{"compound": "Zr4Rh3Pd", "space_group": "Pm", "method": "ML-DFT (r2SCAN)", "real part of the dielectric constant at a wavelength of 633 nm": 4.8}
{"compound": "NbNiPt6", "space_group": "Fmmm", "method": "ML-DFT (r2SCAN)", "real part of the dielectric constant at a wavelength of 633 nm": -6.5}
{"compound": "Hf4CN", "space_group": "P-3m1", "method": "ML-DFT (r2SCAN)", "real part of the dielectric constant at a wavelength of 633 nm": 2.1}
{"compound": "Pd5Pt6Al", "space_group": "Cmmm", "method": "ML-DFT (r2SCAN)", "real part of the dielectric constant at a wavelength of 633 nm": -18.2}
{"compound": "Cu2HgGeTe2S2", "space_group": "P3m1", "method": "ML-r2SCAN+rVV10", "real part of the dielectric constant at a wavelength of 633 nm": 8.4}
{"compound": "La2CuNb7", "space_group": "P-4m2", "method": "ML-DFT (r2SCAN)", "real part of the dielectric constant at a wavelength of 633 nm": -6.5}
{"compound": "La3Y2Sn5Pd5", "space_group": "P4/mmm", "method": "ML-DFT (r2SCAN)", "real part of the dielectric constant at a wavelength of 633 nm": 0.9}
{"compound": "Ta6MgZn2", "space_group": "P-62m", "method": "ML-DFT (r2SCAN)", "real part of the dielectric constant at a wavelength of 633 nm": -0.4}
{"compound": "Sr8La4Fe3Ni", "space_group": "R3m", "method": "ML-DFT (r2SCAN)", "real part of the dielectric constant at a wavelength of 633 nm": -3.8}
{"compound": "MnInMoAu", "space_group": "P21/m", "method": "ML-DFT (r2SCAN)", "real part of the dielectric constant at a wavelength of 633 nm": 4.3}
{"compound": "NbAsGeGa", "space_group": "P4/nmm", "method": "ML-DFT (r2SCAN)", "real part of the dielectric constant at a wavelength of 633 nm": 15.7}
{"compound": "Mn2Au4Al", "space_group": "I4/mmm", "method": "ML-DFT (r2SCAN)", "real part of the dielectric constant at a wavelength of 633 nm": -7.7}
{"compound": "Sn6AsP2Pd9", "space_group": "R3m", "method": "ML-DFT (r2SCAN)", "real part of the dielectric constant at a wavelength of 633 nm": -6.8}
{"compound": "ZrCoAuAl", "space_group": "F-43m", "method": "ML-DFT (r2SCAN)", "real part of the dielectric constant at a wavelength of 633 nm": 5.4}
{"compound": "Sc4BiCTe2", "space_group": "P2/m", "method": "ML-DFT (r2SCAN)", "real part of the dielectric constant at a wavelength of 633 nm": 9.5}
{"compound": "Ni2Cu2Zn3", "space_group": "P3m1", "method": "ML-DFT (r2SCAN)", "real part of the dielectric constant at a wavelength of 633 nm": -8.6}
{"compound": "TiPd2In", "space_group": "P21/m", "method": "ML-DFT (r2SCAN)", "real part of the dielectric constant at a wavelength of 633 nm": 1.5}
{"compound": "OsPt", "space_group": "P4/nmm", "method": "ML-DFT (r2SCAN)", "real part of the dielectric constant at a wavelength of 633 nm": -23.3}
{"compound": "BaHf5In9Mo4", "space_group": "P4/mmm", "method": "ML-DFT (r2SCAN)", "real part of the dielectric constant at a wavelength of 633 nm": 3.0}
{"compound": "ZrTi3Nb6Tc", "space_group": "I4mm", "method": "ML-DFT (r2SCAN)", "real part of the dielectric constant at a wavelength of 633 nm": -4.4}
{"compound": "Ba3CdTe2O9", "space_group": "P-3m1", "method": "ML-DFT (r2SCAN)", "real part of the dielectric constant at a wavelength of 633 nm": 1.4}
{"compound": "Zr2AgB2", "space_group": "P-1", "method": "ML-DFT (r2SCAN)", "real part of the dielectric constant at a wavelength of 633 nm": 1.4}
{"compound": "Y6PtRh5", "space_group": "Cmmm", "method": "ML-DFT (r2SCAN)", "real part of the dielectric constant at a wavelength of 633 nm": -5.0}
{"compound": "AuAg2", "space_group": "I4/mmm", "method": "ML-DFT (r2SCAN)", "real part of the dielectric constant at a wavelength of 633 nm": -15.6}
{"compound": "SmTc2", "space_group": "P63/mmc", "method": "ML-DFT (r2SCAN)", "real part of the dielectric constant at a wavelength of 633 nm": -9.1}
{"compound": "Mg3TlBi2Pt3", "space_group": "P-6m2", "method": "ML-DFT (r2SCAN)", "real part of the dielectric constant at a wavelength of 633 nm": -3.0}
{"compound": "Hf6Ga2C", "space_group": "P4/mmm", "method": "ML-DFT (r2SCAN)", "real part of the dielectric constant at a wavelength of 633 nm": 6.7}
{"compound": "BaZn2InSn2", "space_group": "P-3m1", "method": "ML-DFT (r2SCAN)", "real part of the dielectric constant at a wavelength of 633 nm": -8.6}
{"compound": "BaLa2IrPd2Au8", "space_group": "R-3m", "method": "ML-DFT (r2SCAN)", "real part of the dielectric constant at a wavelength of 633 nm": -1.5}
{"compound": "MnCo2Bi2", "space_group": "P2/m", "method": "ML-DFT (r2SCAN)", "real part of the dielectric constant at a wavelength of 633 nm": 0.7}
{"compound": "Sc12Al16Ag7Ir", "space_group": "R-3", "method": "ML-DFT (r2SCAN)", "real part of the dielectric constant at a wavelength of 633 nm": -2.7}
{"compound": "Mg5AgIn4", "space_group": "P4/mmm", "method": "ML-DFT (r2SCAN)", "real part of the dielectric constant at a wavelength of 633 nm": -29.2}